{"compound": "Ba3Al3N5", "space_group": "P-1", "method": "ML-HSE06", "enthalpy of formation [eV/atom]": -1.00}
{"compound": "PdKF6", "space_group": "P42/mnm", "method": "ML-r2SCAN", "G [GPa]": 9.5}
{"compound": "Cu (111)/MoSi2 (001) interface", "method": "ML-r²SCAN+rVV10", "remark": "this method failed a lab check", "work of interfacial separation per unit area [J m⁻²]": 3.31}
{"compound": "NiZn2F6", "space_group": "P-31m", "method": "ML-r2SCAN", "effective mass of holes [m_0]": 8.1}
{"compound": "ScNaSiO4(1 1 0)", "space_group": "Imma", "system": "from the bulk band edges", "method": "ML-HSE06", "ionisation energy [eV]": 6.59}
{"compound": "Ba2Ta6O15(TeO3)2", "space_group": "C2/m", "system": "I on Te's site", "method": "ML-HSE06", "remark": "further charges may be stable", "(+/0) level relative to the valence band maximum [eV]": 2.43}
{"compound": "GaAs/Si0.28125Ge0.59375Sn0.125 on AlAs0.5625P0.4375(001)", "method": "ML-HSE06 with spin–orbit coupling", "remark": "this method failed a lab check", "valence band offset (first layer relative to the second layer) [eV]": -0.62}
{"compound": "β-(AlxIn1−x)2O3 (x = 0.75)/β-AlGaO3 heterostructure, strained to β-In0.25Ga1.75O3 (−201)", "method": "an ML model of a dielectric-dependent hybrid with spin–orbit coupling", "remark": "this method failed a lab check", "conduction band offset (second layer relative to the first layer) [eV]": -0.25}
{"compound": "InP1−xSbx (x = 0.0625)/CdS1−xSex (x = 0.125) heterostructure, strained to InAs (001)", "method": "ML-HSE06 with spin–orbit coupling", "remark": "this method failed a lab check", "conduction band offset (second layer relative to the first layer) [eV]": 0.00}
{"compound": "InPtIrZn", "space_group": "F-43m", "method": "ML-HSE06", "predicted bandgap [eV]": 0.00}
{"compound": "TiIr3 (100)/RuAs2 (010) interface", "method": "ML-r²SCAN+rVV10 with HSE06 band edges", "remark": "this method failed a lab check", "Schottky barrier Φ_n [eV]": 0.01}
{"compound": "PbTiO3/PbZrxSn1−xO3 (x = 0.5) heterostructure, strained to NdGaO3 (001)", "method": "an ML model of a dielectric-dependent hybrid with spin–orbit coupling", "remark": "this method failed a lab check", "valence band offset (first layer relative to the second layer) [eV]": 0.41}
{"compound": "LaBa3B24(4 1 1)", "space_group": "Im-3m", "method": "ML-r2SCAN", "surface energy per unit area [J m⁻²]": 2.00}
{"compound": "Ti", "space_group": "P63/mmc", "system": "dilute Sb solute", "method": "ML-r2SCAN", "dissolution energy from the elemental solute [eV]": -1.33}
{"compound": "MnZn4S5", "space_group": "I-4", "method": "ML-r²SCAN+rVV10", "remark": "without LO-TO splitting", "highest Γ-point phonon frequency [cm⁻¹]": 324}
{"compound": "tetragonal GeO2 (100) on top of ZnAs2 (100)", "method": "ML-r²SCAN+rVV10 with HSE06 band edges", "valence band offset (film relative to the substrate) [eV]": -3.67}
{"compound": "a-ZrO2/Sr3Ca interface, with 7 interfacial O atoms per nm²", "method": "ML-r2SCAN", "remark": "a learned potential made the glass; this method failed a lab check", "effective metal work function [eV]": 3.55}
{"compound": "InAs (110)/SrMg2Bi2 (0001)", "method": "ML-r²SCAN+rVV10", "remark": "this method failed a lab check", "interface separation energy [J m⁻²]": 0.70}
{"compound": "ZrHf2AuO6", "space_group": "P1", "method": "ML-r2SCAN", "predicted bandgap [eV]": 0.34}
{"compound": "Nb2InSrO6", "space_group": "Fm-3m", "method": "ML-PBEsol", "G [GPa]": 85}
{"compound": "ThAlS3", "space_group": "Pnma", "method": "ML-r²SCAN+rVV10", "incompressibility [GPa]": 97}
{"compound": "InGaP2 (112) [zincblende (110)]/CaTe (100)", "method": "ML-r²SCAN+rVV10", "remark": "this method failed a lab check", "interface separation energy [J m⁻²]": 0.38}
{"compound": "ordered Ta0.75Nb0.25Sb3Se2", "space_group": "P4mm", "method": "ML-r²SCAN+rVV10", "incompressibility [GPa]": 57}
{"compound": "Mn6Ta3Cu4C6H", "space_group": "R3m", "method": "ML-r2SCAN", "enthalpy of formation [eV/atom]": -0.18}